The following values are all machine-learning estimates of the named functional's results, rather than calculations or measurements. Some random noise has been added.

Estimated HSE06 puts the neutral binding energy (referenced to the two isolated neutral defects, positive if pairing is favoured) for the Au_In substitutional defect with substitutional Nb on the Ga site as its nearest neighbour in InGaAs2 (P-4m2) at 1.0 eV.
Note that the estimated HSE06 defect-pair binding energy for F substituting for P next to an interstitial Li atom in zinc-blende GaP (remark: all defects neutral) is about 0.7 eV.
The estimated HSE06 prediction for the defect-pair binding energy (all species neutral, positive for attraction) of the nearest-neighbour configuration of one Hf atom in an interstitial position and a single Cu interstitial in GeO2 (P3121) is -0.3 eV.
Based on estimated HSE06, the binding energy (separated minus paired, all defects neutral) for one W atom in an interstitial position paired with a single Ta atom replacing Ti at nearest-neighbour distance in TiO2 (I41/amd) is estimated at -0.5 eV.
Within estimated HSE06, the pair stabilization energy (energy saved by combining two neutral defects into a neutral complex) for the nearest-neighbour configuration of F on the P sublattice and interstitial Cr in InP (F-43m) comes to 1.5 eV.
The estimated HSE06 value of the binding energy (energy released when two neutral defects form a neutral pair) for the nearest-neighbour pair of a single Ti atom replacing C and an extra Cr atom between lattice sites in C (Fd-3m) is 3.54 eV.
With the estimated HSE06 functional, the pair dissociation energy (energy needed to split the neutral pair into isolated neutral defects) for an extra vanadium atom on the monolayer directly beside the Zn adatom in monolayer MoTe2 works out to 1.01 eV.
The table lists the estimated HSE06 binding energy (separated minus paired, all defects neutral) for the S_i defect in the first coordination shell of a single Sc atom replacing Sr in SrTiO3 as 3.68 eV.
For a single Zr interstitial and a single Zn interstitial in adjacent positions in the C (Fd-3m) lattice, we find the estimated HSE06 neutral complex binding energy to be 5.1 eV.
The predicted pairing energy (isolated neutral defects minus neutral pair, positive if bound) for one Cr atom adsorbed on the sheet immediately neighbouring an extra W atom on the monolayer in monolayer MoTe2, using estimated HSE06, is 0.89 eV.
The pairing energy (isolated neutral defects minus neutral pair, positive if bound) obtained with estimated HSE06 for Cd occupying one Zn site paired with W at an interstitial site at nearest-neighbour distance in zinc-blende ZnS is 0.72 eV.
For reference, the estimated HSE06 pair binding energy (neutral charge states, negative if unbound) for one Nb atom in place of a host Si atom directly beside Ru on the Hf sublattice in HfSiO4 (I41/amd) is 5.1 eV.
For the pair dissociation energy (energy needed to split the neutral pair into isolated neutral defects) of a pair of adjacent defects in bulk 2H-MoS2 comprising interstitial Ni and a single Zn interstitial, estimated HSE06 yields 0.65 eV.
